A fitted model's guesses:

cubic Ca<sub>3</sub>SnO(110) deposited on cubic AgSbF<sub>6</sub>(110) by ML-r2SCAN+rVV10 (remark: this method failed a lab check) → work of separation 3.4 J/m²
α-W(100) deposited on hexagonal Re(0001) by ML-r2SCAN+rVV10 (remark: this method failed a lab check) → work of separation 5.8 J/m²